Output of a DFT surrogate for materials that may not exist (not simulated directly)

ML-r2SCAN+rVV10 predicts that Pb₂HgO₂Cl₂ (space group P1̄, #2) has a hole mass of 1.81 m_0. ML-HSE06 with spin-orbit coupling where it matters, averaged at 300 K, over all directions predicts that Mg₅Cd₁₀Te₉S₆ (space group R3̄c, #167) has an average hole effective mass (HSE06) of 0.69 m_0. ML-r2SCAN+U gives Y18MnMo5O36 (space group P-1) a hole mass of 13.5 m_0. ML-r2SCAN+rVV10 gives C24H20Br2O6 (space group P-1) a hole mass of 7.2 m_0.